A fitted model's guesses for materials that may not exist (not calculations).

| Formula | Theory | Remark | Formation energy per atom [eV per atom] |
|---|---|---|---|
| amorphous As-Ge-Te-Sb (26 at.% Ge, 24 at.% Te and 21 at.% Sb, balance As) | ML-r2SCAN+rVV10 | a learned potential made the glass | 0.09 |
| amorphous Zr68In17Al15 oxide | ML-r2SCAN+rVV10 | a learned potential made the glass | -3.33 |
| amorphous Sb-Te-Ge (33 at.% Te and 13 at.% Ge, balance Sb) | ML-r2SCAN+rVV10 | a learned potential made the glass | 0.08 |
| amorphous ZrBaAlON (31.3 at.% Zr, 6.4 at.% Ba, 2.4 at.% Al, 34.8 at.% O and 25.2 at.% N) | ML-r2SCAN+rVV10 | a learned potential made the glass | -2.71 |
| amorphous gallium strontium oxide (Ga0.96Sr0.04O1.48) | ML-r2SCAN+rVV10 | a learned potential made the glass | -2.04 |
| amorphous boron zinc phosphorus oxide (Zn/(B+Zn+P) = 0.33, P/(B+Zn+P) = 0.16) | ML-r2SCAN+rVV10 | a learned potential made the glass | -2.27 |
| amorphous titanium bismuth oxide (Ti0.77Bi0.23O1.885) | ML-r2SCAN+rVV10 | a learned potential made the glass | -2.92 |
| amorphous S-Bi-As (27 at.% Bi and 25 at.% As, balance S) | ML-r2SCAN+rVV10 | a learned potential made the glass | -0.14 |
| amorphous Te-Ge-As (29 at.% Ge and 20 at.% As, balance Te) | ML-r2SCAN+rVV10 | a learned potential made the glass | 0.07 |
| amorphous Zr33B37Co22Hf8 | ML-DFT (r2SCAN) | a learned potential made the glass | -0.36 |
| amorphous GaTiON (36.9 at.% Ga, 5.5 at.% Ti, 40.3 at.% O and 17.3 at.% N) | ML-r2SCAN+rVV10 | a learned potential made the glass | -1.72 |
| amorphous SiAlON (19.9 at.% Si, 17.6 at.% Al, 55 at.% O and 7.5 at.% N) | ML-r2SCAN+rVV10 | a learned potential made the glass | -2.79 |